Neural-network predictions for real and hypothetical materials:

melt-quenched amorphous GeHfBOxNy (Ge:Hf:B = 81:16:3, O:N = 92:8) was studied in ML-r²SCAN (remark: a learned potential made the glass), where its total dielectric constant (electronic + ionic) equals 8.2.
amorphous Al63Ta21Y9Co7 oxide was studied in ML-r²SCAN (remark: a learned potential made the glass), where its total dielectric constant (electronic + ionic) equals 12.1.
Within ML-r²SCAN, amorphous P59S30Nb11 oxide (remark: a learned potential made the glass) is found to have a total dielectric constant (electronic + ionic) of 7.6.
melt-quenched amorphous SiAlCaOxNy (Si:Al:Ca = 60:24:16, O:N = 95:5) was studied in ML-r²SCAN (remark: a learned potential made the glass), where its total dielectric constant (electronic + ionic) equals 6.34.
Within ML-r²SCAN, amorphous Fe81Ti15Mg4 oxide (remark: a learned potential made the glass) is found to have a total dielectric constant (electronic + ionic) of 17.6.
Within ML-r²SCAN, melt-quenched amorphous Ag0.13Ge0.51Te0.29S0.07 (remark: a learned potential made the glass) is found to have a total dielectric constant (electronic + ionic) of 30.0.
Within ML-r²SCAN, melt-quenched amorphous Zr0.9Y0.1O1.95 (remark: a learned potential made the glass) is found to have a total dielectric constant (electronic + ionic) of 23.7.
amorphous Si71N14H15 at 2.318 g/cm³ was studied in ML-r²SCAN (remark: a learned potential made the glass), where its total dielectric constant (electronic + ionic) equals 14.3.
melt-quenched amorphous Al0.77Lu0.13W0.1O1.65 was studied in ML-r²SCAN (remark: a learned potential made the glass), where its total dielectric constant (electronic + ionic) equals 9.8.
Within ML-r²SCAN, melt-quenched amorphous In0.46Zn0.23Al0.2Ta0.11O1.495 (remark: a learned potential made the glass) is found to have a total dielectric constant (electronic + ionic) of 15.0.
melt-quenched amorphous Al0.17As0.47S0.36 was studied in ML-r²SCAN (remark: a learned potential made the glass), where its total dielectric constant (electronic + ionic) equals 11.5.
melt-quenched amorphous Te0.69Hf0.31O2 was studied in ML-r²SCAN (remark: a learned potential made the glass), where its total dielectric constant (electronic + ionic) equals 17.5.
amorphous As14Fe62Ti24 was studied in ML-r²SCAN (remark: a learned potential made the glass), where its total dielectric constant (electronic + ionic) equals 15.4.
melt-quenched amorphous HfAlOxNy (Hf:Al = 88:12, O:N = 78:22) was studied in ML-r²SCAN (remark: a learned potential made the glass), where its total dielectric constant (electronic + ionic) equals 20.6.
Within ML-r²SCAN, melt-quenched amorphous Zn0.54Ge0.42In0.04O1.44 (remark: a learned potential made the glass) is found to have a total dielectric constant (electronic + ionic) of 10.9.
melt-quenched amorphous Ta0.4Al0.37P0.23O2.13 was studied in ML-r²SCAN (remark: a learned potential made the glass), where its total dielectric constant (electronic + ionic) equals 9.0.
melt-quenched amorphous Hf0.42Zr0.35Al0.23O1.885 was studied in ML-r²SCAN (remark: a learned potential made the glass), where its total dielectric constant (electronic + ionic) equals 18.6.
Within ML-r²SCAN, melt-quenched amorphous Ba0.72Si0.28O1.28 (remark: a learned potential made the glass) is found to have a total dielectric constant (electronic + ionic) of 14.5.
melt-quenched amorphous Bi0.59La0.41O1.5 was studied in ML-r²SCAN (remark: a learned potential made the glass), where its total dielectric constant (electronic + ionic) equals 22.6.
Within ML-r²SCAN, melt-quenched amorphous SiBTiTaOxNy (Si:B:Ti:Ta = 46:22:18:14, O:N = 80:20) (remark: a learned potential made the glass) is found to have a total dielectric constant (electronic + ionic) of 8.0.
melt-quenched amorphous Zr0.64Ga0.36O1.82 was studied in ML-r²SCAN (remark: a learned potential made the glass), where its total dielectric constant (electronic + ionic) equals 19.2.
melt-quenched amorphous Nb0.44Ba0.29Si0.27O1.93 was studied in ML-r²SCAN (remark: a learned potential made the glass), where its total dielectric constant (electronic + ionic) equals 13.4.
melt-quenched amorphous Zr0.51La0.39Y0.1O1.755 was studied in ML-r²SCAN (remark: a learned potential made the glass), where its total dielectric constant (electronic + ionic) equals 24.0.
melt-quenched amorphous Sr0.5Al0.37P0.13O1.38 was studied in ML-r²SCAN (remark: a learned potential made the glass), where its total dielectric constant (electronic + ionic) equals 10.1.